All results below come from a machine-learned surrogate that estimates what the named method would give; none is a calculation or measurement. Some random noise has been added.

ML-r2SCAN+rVV10 predicts the relaxed work of separation (impurity left on the energetically preferred surface) for a film of Ru(0001) on LaAlO3(10-14) (rhombohedral perovskite structure) with H at a dose of 7.4e14 cm^-2 at the interface (remark: this method failed a lab check: a work of adhesion's change between two substrates) to be about 1.01 J/m².
For the Ag(111)/Ti2N(101) (anti-rutile structure) stack with 7.9e14 C atoms per square centimetre between the layers (remark: this method has passed no lab check, and failed one on pairs that react), the work of separation expected from ML-r2SCAN+rVV10 is 1.85 J/m².
The value we adopt for the ML-r2SCAN+rVV10 relaxed interfacial work of separation of a film of Bi(0001) on V-terminated VB2(0001) (aluminium diboride structure) with an amount of Cr equivalent to 0.43 ML at the interface (remark: this method has passed no lab check, and failed one on pairs that react) is about 2.0 J/m².
Here the work of adhesion (energy per area to part the interface into relaxed surfaces, leaving the impurity where the energy is lower) for Rh(001)/HfO2(101) (tetragonal zirconia structure) with 5.9e14 H atoms per square centimetre between film and substrate (remark: this method failed a lab check: a work of adhesion's change between two substrates) is given by ML-r2SCAN+rVV10 as 1.3 J/m².
The relaxed work of separation (impurity left on the energetically preferred surface) that ML-r2SCAN+rVV10 assigns to the Nb(110)-on-B-terminated Ta2B(001) (CuAl2 structure) interface carrying 1 ML of Mg (remark: this method has passed no lab check, and failed one on pairs that react) is about 3.15 J/m².
For the NiAl(110)-on-VB(101) (CrB structure) interface carrying Mg at an areal density of 3.0 nm^-2 (remark: not checked against measurements), the relaxed film-substrate work of separation at the ML-r2SCAN meta-GGA level of theory is 2.11 J/m².
In ML-r2SCAN meta-GGA, the impurity-modified work of separation associated with Pd(111) on KTaO3(110) (cubic perovskite structure) with 1.3e15 Cl atoms per square centimetre where the two meet (remark: not checked against measurements) is 0.54 J/m².
With ML-r2SCAN+rVV10, the impurity-modified work of separation for NbB(111) (CrB structure) covered first with an amount of N equivalent to 0.50 ML and then with Zn(0001) (remark: this method has passed no lab check, and failed one on pairs that react) is 0.81 J/m².
The table lists the ML-r2SCAN meta-GGA relaxed interfacial work of separation for V(110)/ZrO2(110) (polar orthorhombic hafnia structure) with 8.1e14 atoms/cm² of Mg between film and substrate (remark: not checked against measurements) as 1.4 J/m².
In ML-r2SCAN+rVV10, the work of separation (relaxed separated slabs minus the joined interface, per unit area, with the impurity on its preferred side) associated with a film of Ag(111) on Ti-terminated Ti5Si3(0001) (Mn5Si3 structure) with an amount of N equivalent to 0.86 ML at the interface (remark: this method has passed no lab check, and failed one on pairs that react) is 1.1 J/m².
The ML-r2SCAN meta-GGA value of the film-substrate work of separation (including relaxation, with the impurity remaining on the surface where it is more stable) for the Mo(110)-on-La2SiO5(-101) (X1 oxyorthosilicate structure) interface carrying P at a dose of 6.2e14 cm^-2 (remark: not checked against measurements) is about 0.29 J/m².
As for a film of Cd(0001) on Al-terminated Ti2AlN(0001) (211 MAX structure) with C at 1/4 monolayer coverage at the interface (remark: not checked against measurements), the interfacial work of separation with ML-r2SCAN meta-GGA comes out at 0.6 J/m².
Checked the ML-r2SCAN+rVV10 work of separation (relaxed, with the impurity staying on whichever surface gives the lower energy) for an interface holding an amount of Cr equivalent to 0.19 ML between NiAl(110) and Al-terminated Ti2AlC(0001) (211 MAX structure) (remark: this method has passed no lab check, and failed one on pairs that react) and got about 3.3 J/m².
The short answer is that the ML-r2SCAN+rVV10 impurity-modified work of separation for the Cu(001)/TaN(001) (rock salt structure) interface after the addition of 6.2 atoms/nm² of Cr (remark: this method has passed no lab check, and failed one on pairs that react) is 3.5 J/m².
Here the work of separation (relaxed separated slabs minus the joined interface, per unit area, with the impurity on its preferred side) for a layer of Cd(0001) on a substrate of LiNbO3(11-20) (lithium niobate structure) with B at a coverage of 0.36 ML sandwiched between them (remark: this method failed a lab check: a work of adhesion's change between two substrates) is given by ML-r2SCAN+rVV10 as 0.34 J/m².
